Calculated results with some random noise added

Task: estimate the approximate HSE06 result for Ge on Si's site next to S on Si's site in Si-I.
Answer: reaction energy gain for Ge_Si(0) + S_Si(+1) → Ge_Si–S_Si(+1) 0.01 eV

Q: What does approximate HSE06 give for the Ge_Si-K_i complex in alpha-quartz SiO2 [P3221] (remark: the host may rearrange around Ge_Si–K_i(-1))?
A: The +1/-1 thermodynamic level (from VBM) is 4.87 eV.

Task: estimate the approximate HSE06 result for the nearest-neighbour pair of B on the Si sublattice and one H atom in an interstitial position in 4H-SiC [P63mc].
Answer: binding energy (attraction positive) for B_Si(-1) + H_i(0) → B_Si–H_i(-1) 1.57 eV

Q: What does approximate HSE06 give for C on O's site next to Ca on Ga's site in beta-Ga2O3 [C2/m] (remark: the host may rearrange around C_O–Ca_Ga(+1); the host may rearrange around C_O(+2))?
A: The pair binding energy (C_O(+2) + Ca_Ga(-1) → C_O–Ca_Ga(+1)) is 1.1 eV.

Task: estimate the approximate HSE06 result for an extra F atom between lattice sites and interstitial O side by side in zinc-blende SiGe (an ordered alloy) (remark: F_i can rearrange into a lower defect).
Answer: binding energy with the Fermi level at the conduction band's bottom 0.08 eV

Task: estimate the approximate HSE06 result for an Y atom occupying an Al site beside Si substituting for Al in sapphire (Al2O3).
Answer: binding energy for all-neutral constituents 0.35 eV

Task: estimate the approximate HSE06 result for the F interstitial in the first coordination shell of the C_O substitutional defect in monoclinic ZrO2 [P21/c] (remark: C_O–F_i(+3) can rearrange into a lower defect; C_O–F_i can rearrange into a lower defect; the host may rearrange around C_O(+4); F_i can rearrange into a lower defect).
Answer: energy lowering upon pairing, C_O(+4) + F_i(-1) → C_O–F_i(+3) 2.21 eV

Task: estimate the approximate HSE06 result for a complex of C in place of one O atom and a C atom occupying an O site in monoclinic HfO2 [P21/c] (remark: C_O–C_O(+8) may not be converged; C_O–C_O(+6) may not be converged; the host may rearrange around C_O–C_O(+8); a level of C_O–C_O may be missing).
Answer: transition level above valence band (+8/+6) 0.04 eV